crystal; symmetry; system; method; remark; result
ScZrNi; Cmcm; -; ML-r2SCAN meta-GGA; -; plasma frequency ω_p 3.44 eV
orthorhombic InCuCo2Hf3Sb2; Imm2; -; ML-r2SCAN meta-GGA; -; isotope-pure κ_ph at T = 300 K, averaged over directions (BTE, r2SCAN) 11.4 W/m·K
tetragonal Te5O4F22; I4_1/a; -; ML-HSE06 hybrid DFT; -; estimated bandgap 5.31 eV
monoclinic Bi2CaSrLi2; P2; -; ML-r²SCAN+rVV10; -; estimated bandgap 0.86 eV
Li2Zr3Sc4O13; Pmma; -; ML-r2SCAN meta-GGA; without LO-TO splitting; maximum zone-center phonon frequency (no LO-TO splitting) 766 cm^-1
amorphous Ge27Te47Se26; -; -; ML-r2SCAN meta-GGA; a learned potential made the glass; static relative permittivity 17.5
amorphous In2O3–SnO2–TeO2–Lu2O3 (30.1 mol% In2O3, 36.4 mol% SnO2, 23.8 mol% TeO2, 9.8 mol% Lu2O3); -; -; ML-r²SCAN+rVV10; a learned potential made the glass; density 6.87 g cm⁻³
monoclinic ZrFe2Rb3O6; C2/m; -; ML-r2SCAN meta-GGA; -; estimated bandgap 0.23 eV
P4/nmm BiOF(001) on F-43m BP(110); -; -; ML-r²SCAN+rVV10 with HSE06 band edges; -; valence band offset E_v(film) − E_v(substrate) -3.08 eV
orthorhombic Ni2GaMg6 (013); Immm; -; ML-r2SCAN meta-GGA; -; workfunction 3.72 eV
orthorhombic CrAgSSe; I2_12_12_1; -; ML-r²SCAN and r²SCAN+rVV10; -; ε_∞ 10.0
triclinic C17H18O3S; P-1; -; ML-DD-RSH-CAM with spin-orbit coupling; -; estimated bandgap 5.93 eV
Nb(110)–1L-arsenene interface; -; -; ML-r²SCAN+rVV10 with HSE06 band edges; this method failed a lab check; electron Schottky barrier 0.86 eV
La(111) on an OsB2(110) (ruthenium diboride type) substrate; -; -; ML-r²SCAN+rVV10; this method failed a lab check; interface separation energy 3.59 J m⁻²
Mo(110) on an In2O3(0001) (corundum structure) substrate; -; -; ML-r²SCAN+rVV10 with HSE06 band edges; -; electron Schottky barrier -0.71 eV
monoclinic CeAsO4Cl; C2/m; -; ML-GW (G0W0 from r²SCAN); -; estimated bandgap 3.34 eV
a-Zn18.6Si14.2Ge6.7O60.5; -; -; ML-r²SCAN+rVV10; a learned potential made the glass; energy of formation ΔE_f -2.20 eV atom⁻¹
Ru(0001) on an OsB2(210) (ruthenium diboride type) substrate; -; -; ML-r²SCAN+rVV10; this method failed a lab check; interface separation energy 4.19 J m⁻²
film of BaSi on a-HfO2, with 2 O/nm² at the interface; -; -; ML-r2SCAN meta-GGA; a learned potential made the glass; work per unit area to separate the interface without relaxation 2.47 J m⁻²
orthorhombic Pt3ZnAl3Ca; Fddd; -; ML-r2SCAN meta-GGA; -; shear modulus G 33.9 GPa
monoclinic SnFr2P2; P2_1/c; -; ML-r2SCAN meta-GGA; -; estimated bandgap 1.41 eV
orthorhombic Al2MgSiC3; Pbca; -; ML-r2SCAN meta-GGA; -; shear modulus G 124 GPa
amorphous Mo66Y29Zr5 oxide; -; -; ML-r²SCAN+rVV10; a learned potential made the glass; density 5.10 g cm⁻³
body-centered cubic Nb; -; isolated Ge solute atom; ML-r2SCAN meta-GGA; -; solution energy referenced to the solute's elemental chemical potential -1.02 eV